Within ML-r2SCAN, the (110) surface of Ba2Ti4Ga6Ag3Pt2 (space group Cm) is found to have a work function φ of 3.16 eV. Within ML-r2SCAN, a (201)-oriented In2V2Ba surface (space group #62) is found to have a work function φ of 3.19 eV. a (111)-oriented Au3Ca2Ba surface (space group #65) was studied in ML-PBEsol, where its work function φ equals 2.68 eV. Within ML-r2SCAN, a (104)-oriented Cu2Lu2As3O surface (space group #129) is found to have a work function φ of 4.35 eV. a (310)-oriented Cd12Y17 surface (space group #217) was studied in ML-r2SCAN, where its work function φ equals 3.27 eV. Within ML-PBEsol, a (101)-oriented CuRh2Sr surface (space group #123) is found to have a work function φ of 3.30 eV. a (11-24)-oriented Zn4TaHf surface (space group #191) was studied in ML-r2SCAN, where its work function φ equals 4.26 eV. a (110)-oriented MgTi3 surface (space group #129) was studied in ML-r2SCAN, where its work function φ equals 4.06 eV. a (140)-oriented Ag2LaSr surface (space group #38) was studied in ML-r2SCAN, where its work function φ equals 2.78 eV. a (100)-oriented InGa2 surface (space group #65) was studied in ML-r2SCAN, where its work function φ equals 4.13 eV. a (01-12)-oriented S2CuAl3 surface (space group #166) was studied in ML-r2SCAN, where its work function φ equals 4.21 eV. a (100)-oriented Zn3Be4PdNi5 surface (space group #107) was studied in ML-r2SCAN, where its work function φ equals 4.62 eV.